Estimated by a model fitted to DFT

ML-r2SCAN+rVV10 run on NbO(100) (Pm-3m) on top of Nb2Se9(001) (P-1) (remark: this method failed a lab check: work of separation) finished: work of separation = 2.67 J/m2
ML-r2SCAN+rVV10 run on Immm Nb3B4(101) on P-6m2 GaSe(0001) (remark: this method failed a lab check: work of separation) finished: work of separation = 1.03 J/m2
ML-r2SCAN+rVV10 run on Fm-3m Pd(100) on P-3m1 SrZn2As2(10-11) (remark: this method failed a lab check: work of separation) finished: work of separation = 2.08 J/m2
ML-r2SCAN+rVV10 run on Ta2B(001) (I4/mcm) on top of Sr3Ti2O7(001) (I4/mmm) (remark: this method failed a lab check: work of separation) finished: work of separation = 1.53 J/m2
ML-r2SCAN+rVV10 run on Ti2GaC(0001) (P6_3/mmc) on top of TiAl3(001) (I4/mmm) finished: work of separation = 4.53 J/m2
ML-r2SCAN+rVV10 run on GaN(11-20) (P6_3mc) on top of CaO(100) (Fm-3m) finished: work of separation = 0.8 J/m2
ML-r2SCAN+rVV10 run on Fd-3m HfMo2(110) on F-43m GaP(110) (remark: this method failed a lab check: work of separation) finished: work of separation = 3.53 J/m2
ML-r2SCAN+rVV10 run on Cu(100) (Fm-3m) on top of CaAg(111) (Cmcm) finished: work of separation = 2.17 J/m2